Rough figures, taken from calculations and perturbed at random

Formula  System  Functional  Transition level above valence band (-3/-4) [eV]
polar orthorhombic HfO2  C on O's site next to Sr on Hf's site  approximate HSE06  4.3